formula & space group & case & method & remark & result \\
\hline
CuCd$_3$O$_4$ & Pmma, #51 & - & ML-r²SCAN+U & - & B$_0$ 144 GPa \\
Ag2GeTe2N3O4 & P-1 & - & ML-r2SCAN & - & electron effective mass m* 1.62 mₑ \\
Cs$_3$YSb$_2$ & Ibam, #72 & temperature: 300 & ML-r²SCAN+rVV10 & - & direction-averaged phonon thermal conductivity of the isotopically pure crystal at room temperature from the Boltzmann transport equation with r2SCAN 0.49 W/(m K) \\
LiInSiS$_4$ & C2/m, #12 & - & ML-r2SCAN & - & hole eff. mass 1.46 mₑ \\
IrAsS & P2$_1$3, #198 & neutral iridium vacancy (VIr), Ir-rich & ML-r2SCAN & - & energy of formation 4.47 eV \\
AlP$_{0.5}$As$_{0.5}$/Zn$_{0.75}$Cd$_{0.1875}$Mg$_{0.0625}$S$_{0.375}$Se$_{0.625}$ heterostructure, coherently strained to (001)-oriented ZnS & - & - & ML-HSE06 + spin-orbit coupling & this method failed a lab check & CBM of Zn$_{0.75}$Cd$_{0.1875}$Mg$_{0.0625}$S$_{0.375}$Se$_{0.625}$ relative to AlAs$_{0.5}$P$_{0.5}$ 0.16 eV \\
PbHfO$_4$ & I4$_1$/a, #88 & - & ML-PBE0 & without LO-TO splitting & top zone-centre optical mode 685 cm⁻¹ \\
amorphous Fe77Ba23 oxynitride with 41% N & - & - & ML-r²SCAN+rVV10 & a learned potential made the glass & formation energy -1.39 eV atom⁻¹ \\
ZnV$_3$O$_9$ & C2/m, #12 & - & ML-HSE06, on the structure from r²SCAN+U & - & optical permittivity ε$_{opt}$ 4.89 \\
Li$_2$AuF$_6$ & P4$_2$/mnm, #136 & - & ML-HSE06 & - & estimated electronic band gap 2.49 eV \\
Pnma Ca2Ge(001) on Pm-3m Na3OCl(100) & - & - & ML-r²SCAN+rVV10 with HSE06 band edges & - & VBM of Ca$_2$Ge relative to Na$_3$OCl 3.56 eV \\
CaIrMgIn & C2/m, #12 & - & ML-r2SCAN & - & shear modulus of elasticity 26.4 GPa \\
MgBe$_2$CoO$_4$ & R3m, #160 & - & ML-r²SCAN+U & - & shear modulus of elasticity 98 GPa \\
Na$_3$PoCl & I$\bar{4}$c2, #120 & - & ML-r2SCAN & - & hole eff. mass 1.34 mₑ \\
Co3(TeO3)3·H2O & P-1 & - & ML-r²SCAN+U & - & hole eff. mass 9.3 mₑ \\
ScV$_5$Si$_5$(1 0 $\bar{1}$) surface & C2/m, #12 & - & ML-r2SCAN & - & work function Φ 3.96 eV \\
Dy$_2$Zr$_4$Rh$_5$Au & R$\bar{3}$m, #166 & - & ML-r2SCAN & 4f levels left out & estimated electronic band gap 0.00 eV \\
calcium indium sulfide & Fddd, #70 & sulfur on the indium site (SIn) & ML-HSE06 & further charges may be stable & (0/-) defect level above the top of the valence band 1.38 eV \\
ordered ZnTe$_{0.5}$S$_{0.5}$ & R3m, #160 & nitrogen dopant on a sulfur site (NS) & an ML model of the study of a defect (r²SCAN+rVV10, against HSE06's band edges) & further charges may be stable & defect formation energy at mid-gap under the most favorable growth conditions 1.46 eV \\
BiCu$_3$Se$_3$ & R$\bar{3}$, #148 & - & ML-r2SCAN & - & electron effective mass m* 0.31 mₑ \\
Y2Bi2O7 & P21 & - & ML-HSE06 & - & estimated electronic band gap 2.37 eV \\
Mn$_2$C & P4$_2$/mnm, #136 & - & ML-r2SCAN & - & shear modulus of elasticity 73 GPa \\
melt-quenched amorphous Si$_{0.84}$Al$_{0.06}$Ba$_{0.06}$B$_{0.04}$O$_{0.76}$N$_{0.76}$ & - & - & ML-r²SCAN+rVV10 & a learned potential made the glass & mass per unit volume 2.93 g/cm3 \\
Na2TiTe3 & C2/m & - & ML-r2SCAN & - & electron effective mass m* 2.12 mₑ \\
Lu$_3$BiO$_3$(0 0 1) surface & C2/m, #12 & - & ML-RPBE & - & ΔE$_{ads}$(OH) at the RPBE level -1.72 eV \\
Sr2ZnGeSi2 & P4/mmm & - & ML-r2SCAN & without LO-TO splitting & top zone-centre optical mode 343 cm⁻¹ \\
SrRhSn$_4$(1 1 2) surface & I4/mcm, #140 & - & an ML model of the study of adsorption in HSE06+D4 (starting from r²SCAN's structures) & - & H adsorption energy (HSE06+D4) -0.19 eV \\
P4/nmm LaOBr(001) on Fd-3m Y2Ti2O7(100) & - & - & ML-r²SCAN+rVV10 & this method failed a lab check & ideal work of separation 0.40 J/m² \\
ordered Ba$_{0.5}$Sr$_{0.5}$Sn & P4/mmm, #123 & - & ML-r2SCAN & - & ΔE$_f$ -0.69 eV atom⁻¹ \\
CsAgTiF6 & P312 & - & ML-r2SCAN & - & hole eff. mass 48 mₑ \\
Na$_2$CaBr$_4$ & I4/mmm, #139 & - & ML-r²SCAN+rVV10 & - & electron effective mass m* 0.38 mₑ \\
I4ZnB & P4/mcc & - & ML-r²SCAN, quasi-harmonic to first order & - & r²SCAN orientation-averaged coefficient of linear thermal expansion at room temperature 25.5 ppm/K \\